Machine-learning estimates, not calculations

crystal & symmetry & case & method & remark & result \\
\hline
diamond (C) & - & Mg atom occupying a C site paired with an extra, interstitial Li atom & estimated HSE06 & - & neutral binding energy 5.93 eV \\
CaF2 & - & B(Ca) diffusing via V(Ca), q = -1, fluorite-type & surrogate r2SCAN & - & hopping barrier for long-range diffusion 1.5 eV \\
bixbyite In2O3 & Ia-3 & potassium on the indium site next to a nitrogen atom at an interstitial site & ML-predicted HSE06 & shallow levels aren't counted & 0/-1 level relative to the VBM 2.24 eV \\
monoclinic HfO2 & P21/c & Ag_Hf-Zr_Hf pair & ML-HSE06 & - & fixed-charge binding energy (q = 0) 0.04 eV \\
α-Al2O3 & - & nearest-neighbour pair of an extra Cu atom between lattice sites and a vacancy on the O sublattice & ML-predicted HSE06 & shallow levels aren't counted & +1/0 level relative to the VBM 6.73 eV \\
zinc-blende ZnS & - & complex of F substituting for S and a Mo atom occupying a Zn site & ML-estimated HSE06 & shallow levels aren't counted & energy of the 0/-1 transition above the valence band top 2.57 eV \\
wurtzite GaN & - & V_N defect as a nearest neighbour of S substituting for N & surrogate HSE06 & shallow levels aren't counted & ε(+1/0) above the valence band maximum 2.57 eV \\
hafnon (HfSiO4) & - & La on Si's site next to P on Hf's site & surrogate HSE06 & - & reaction energy gain for La_Si(-1) + P_Hf(-3) → La_Si–P_Hf(-4) -0.02 eV \\